ML estimates for possibly hypothetical materials (not simulated directly):

With ML-r2SCAN meta-GGA, we obtain for AgHgF3 (space group No. 11) (at 300 K) a Cv-weighted anharmonic phonon linewidth as % of frequency of 7.90.
With ML-r2SCAN meta-GGA, we obtain for La3Nd3Pt2S12 (space group No. 14) (at 300 K) a Cv-weighted anharmonic phonon linewidth as % of frequency of 2.25.
With ML-r²SCAN+U, we obtain for AgMgPO4 (space group Pnma) (at 300 K) a Cv-weighted anharmonic phonon linewidth as % of frequency of 3.72.
With ML-r2SCAN meta-GGA, we obtain for SbS2 (space group No. 15) (at 300 K) a Cv-weighted anharmonic phonon linewidth as % of frequency of 4.80.
With ML-r²SCAN+U, we obtain for Mn2BiO4 (space group No. 15) (at 300 K) a Cv-weighted anharmonic phonon linewidth as % of frequency of 3.08.
Calculations on Zn2Te2As3Bi (space group C2) (at 300 K) with ML-r²SCAN+rVV10 yield a Cv-weighted anharmonic phonon linewidth as % of frequency of 1.21.
With ML-r²SCAN+U, we obtain for HgVF6 (space group R-3) (at 300 K) a Cv-weighted anharmonic phonon linewidth as % of frequency of 7.64.
With ML-r2SCAN meta-GGA, we obtain for GdLuGa2O6 (space group No. 11) (at 300 K) a Cv-weighted anharmonic phonon linewidth as % of frequency of 2.31.
Calculations on Sr3BiRhO6 (space group No. 167) (at 300 K) with ML-r2SCAN meta-GGA yield a Cv-weighted anharmonic phonon linewidth as % of frequency of 2.59.
With ML-r²SCAN+U, we obtain for Gd2NiO4 (space group No. 138) (at 300 K) a Cv-weighted anharmonic phonon linewidth as % of frequency of 4.60.
With ML-r2SCAN meta-GGA, we obtain for Rh2YAlSe2S2 (space group C2) (at 300 K) a Cv-weighted anharmonic phonon linewidth as % of frequency of 2.09.
With ML-r2SCAN meta-GGA, we obtain for YAl3N4 (space group No. 221) (at 300 K) a Cv-weighted anharmonic phonon linewidth as % of frequency of 4.34.